* Mn3FeTc12 (space group P4/mmm): ML-r²SCAN plasma frequency along the direction where it is highest 4.75 eV
* Ta14WRh (space group C2221): ML-r²SCAN plasma frequency along the direction where it is highest 6.41 eV
* LaNbGa4 (space group Cmcm): ML-r²SCAN plasma frequency along the direction where it is highest 3.60 eV
* Y3Sc10Al30Cr9 (space group C2/m): ML-r2SCAN+rVV10 plasma frequency along the direction where it is highest 2.41 eV
* Mg5SbTe4 (space group I4/m): ML-r2SCAN+rVV10 plasma frequency along the direction where it is highest 3.10 eV
* Ba12In3GaRu2 (space group C2/m): ML-r2SCAN+rVV10 plasma frequency along the direction where it is highest 1.54 eV
* Ba2PdAg2 (space group C2/c): ML-r²SCAN plasma frequency along the direction where it is highest 2.80 eV
* Au5Si (space group P-62m): ML-r²SCAN plasma frequency along the direction where it is highest 6.28 eV
* ScTa5C5 (space group C2/m): ML-r²SCAN plasma frequency along the direction where it is highest 4.01 eV
* VPd6P (space group R3m): ML-r²SCAN plasma frequency along the direction where it is highest 3.23 eV
* AgGa3Al12 (space group P4/mmm): ML-r²SCAN plasma frequency along the direction where it is highest 9.71 eV
* SiMoRu4Pt3 (space group P2/m): ML-r²SCAN plasma frequency along the direction where it is highest 5.94 eV
* SmMn2Si2 (space group I4/mmm): ML-r²SCAN plasma frequency along the direction where it is highest 2.78 eV
* Ru2ZnSi (space group P4/mmm): ML-r²SCAN plasma frequency along the direction where it is highest 6.98 eV
* BaNiScS3 (space group Cmcm): ML-r²SCAN plasma frequency along the direction where it is highest 1.80 eV
* Zr3Ni2IrSb3 (space group P-62m): ML-r²SCAN plasma frequency along the direction where it is highest 2.12 eV
* SrPd5Tl7 (space group Imm2): ML-r²SCAN plasma frequency along the direction where it is highest 4.01 eV
* Nb3Pd2In (space group P4/mmm): ML-r²SCAN plasma frequency along the direction where it is highest 5.80 eV
* SrTcGa11 (space group C2/m): ML-r²SCAN plasma frequency along the direction where it is highest 4.47 eV
* C2CoIn8 (space group P4/mmm): ML-r²SCAN plasma frequency along the direction where it is highest 4.09 eV
* CaZn2In (space group P4/mmm): ML-r²SCAN plasma frequency along the direction where it is highest 7.03 eV
* Ti2Ga6Cu3OsPt12 (space group P4/mmm): ML-r²SCAN plasma frequency along the direction where it is highest 4.35 eV
* Ba8MgIn2 (space group Immm): ML-r²SCAN plasma frequency along the direction where it is highest 1.70 eV
* Hf4Pd3Pt (space group Amm2): ML-r²SCAN plasma frequency along the direction where it is highest 3.82 eV